the junction between Ge0.96875Si0.03125 and Ge, pseudomorphic on GaAs(001) was studied in ML-HSE06+SOC (remark: this method failed a lab check), where its valence band offset of the first layer with respect to the second layer equals 0.0 eV.
1L-MoSSe (S side down) on a TiTe2 electrode was studied in ML-r²SCAN+rVV10 with HSE06 band edges (remark: this method failed a lab check), where its electron barrier height equals 0.6 eV.
BaI2O6 [C2/c] was studied in ML-r²SCAN+U, where its effective mass of electrons equals 1.8 m0.
Within ML-r²SCANh, Sc4SiTe3 [I4/mmm] is found to have an estimated E_gap of 0.0 eV.
Within ML-r²SCAN, BeLa2BaO5 [P21/c] is found to have a hole effective mass mh* of 2.7 m0.
1L-α-In2Se3 (tetrahedral In down) on a TiS2 electrode was studied in ML-r²SCAN+rVV10 with HSE06 band edges (remark: this method failed a lab check), where its electron barrier height equals 1.4 eV.
Interstitial H in BaAgTe2 [P21/c] was studied in ML-r²SCAN with HSE06 band edges (remark: further charges may be stable), where its charge-state transition level (+/0) referenced to the VBM equals 0.5 eV.
A (311) slab of AlTiNb2 [Fm-3m] was studied in ML-r²SCAN, where its work function equals 3.8 eV.
NeNa3At9Pb3 [Imm2] was studied in ML-HSE06, where its estimated E_gap equals 2.1 eV.
Interstitial O (O_i) in Na2O [Fm-3m] was studied in ML-r²SCAN with HSE06 band edges (remark: further charges may be stable), where its acceptor ionization energy (0/-) equals 2.7 eV.
Within ML-r²SCAN, crystalline W3SiN4 on top of ZrO2 (remark: a learned potential made the glass; this method failed a lab check) is found to have an effective gate work function φm,eff of 4.2 eV.
Within ML-r²SCAN, Np2AuLi3S6 [C2/m] is found to have a hole effective mass mh* of 2.3 m0.
Within ML-r²SCAN with HSE06's shift, amorphous Si78Ga12Ni10 oxide (remark: a learned potential made the glass; this method failed a lab check) is found to have an estimated Tauc gap of 5.5 eV.
Fe8Cr8Hf7GeO40 [C2/c] was studied in ML-r²SCAN0, where its heat of formation equals -2.7 eV per atom.
NbLi3S4 [I41/amd] was studied in ML-r²SCAN and r²SCAN+rVV10, where its high-frequency dielectric constant equals 5.9.
the orthorhombic Ni3B (001)/cubic CeO2 (111) contact was studied in ML-r²SCAN+rVV10 with HSE06 band edges (remark: this method failed a lab check), where its electron barrier height equals 0.8 eV.